According to ML-G0W0 with spin-orbit coupling, K2Sn2O3 (space group Pnma) has an estimated band gap of 3.63 eV. According to ML-HSE06, MgCa3O4 (space group R3m) has an estimated band gap of 4.57 eV.